Approximate values: calculated results with some random noise added.

Approximate HSE06 + SOC puts the ΔSBH for electrons for substitutional C on Si site 2 of plane 3, with 4 Si nearest neighbors, in sample 26 of an amorphous Ti$_{0.50}$Si$_{0.50}$ contact to Si at 0.40 eV.
The entry for Al for Si in plane 2 (site 1, with 1 Ti and 4 Si as neighbours) at a contact of amorphous Ti0.50Si0.50 on Si, sample 7 records the approximate HSE06 + SOC ΔSBH for electrons as 0.32 eV.
If approximate r2SCAN (VASP, relaxed, spin orbit: False) is used for In-doped a-Ti$_{0.50}$Si$_{0.50}$/Si contact sample 9 (dopant on Si site 3, layer 2, coordination: 2 Ti + 3 Si), the resulting ΔSBH for electrons is 0.08 eV.
Checked the approximate HSE06 + SOC ΔSBH for electrons for the P-for-Si substitution in layer 1 of wide a-Ti$_{0.50}$Si$_{0.50}$/Si interface sample 9 (site 2, NN: 1 Ti + 4 Si) and got -0.13 eV.
Turning to phosphorus incorporated on the silicon site surrounded by 1 Ti, 1 Ge and 2 Si (plane 1, site 1) in sample 3 of Si$_{0.5}$Ge$_{0.5}$ contacted with amorphous Ti$_{0.50}$(Si,Ge)0.50, the approximate r2SCAN (VASP, unrelaxed, k points: 2) ΔSBH for electrons amounts to -0.14 eV.
Based on approximate r2SCAN (VASP, relaxed), the ΔSBH for electrons for In-doped a-Ti$_{0.62}$(Si,Ge)0.38/Si$_{0.5}$Ge$_{0.5}$ contact sample 1 (dopant on Si site 1, plane 3, coordination: 2 Ge + 2 Si) is estimated at 0.36 eV.
[approximate r2SCAN (VASP, relaxed, k points: 4, spin orbit: False)] The ΔSBH for electrons for substitutional Sb on Si site 1 of plane 3, with 4 Si nearest neighbors, in sample 3 of an amorphous Ni$_{0.50}$Si$_{0.50}$ contact to Si is about -0.76 eV.
For the S-doped a-Ti$_{0.50}$Si$_{0.50}$/Si contact (wide sample 9, dopant on Si site 8 in the film, next to 5 Ti + 3 Si), the ΔSBH for electrons expected from approximate HSE06 + SOC is 0.07 eV.
The entry for a-Ti$_{0.50}$(Si,Ge)0.50/Si$_{0.5}$Ge$_{0.5}$ contact sample #11 with P_Ge at film site #3 (1 Ti + 3 Ge coordination) records the approximate r2SCAN (VASP, unrelaxed, k points: 4) ΔSBH for electrons as about -0.12 eV.
In the approximate r2SCAN (VASP, relaxed) description of wide sample 5 of the Si$_{0.5}$Ge$_{0.5}$/amorphous Ti$_{0.50}$(Si,Ge)0.50 junction with Ge replaced by S at site 3 of atomic plane 2 (neighbour shell of 1 Ti, 3 Ge and 1 Si), the ΔSBH for electrons is -0.18 eV.
Using approximate r2SCAN (VASP, relaxed), we find that the ΔSBH for electrons for substitutional Al on Si site 1 of plane 3, with 4 Si nearest neighbors, in sample 1 of an amorphous Ni$_{0.50}$Si$_{0.50}$ contact to Si is 0.32 eV.
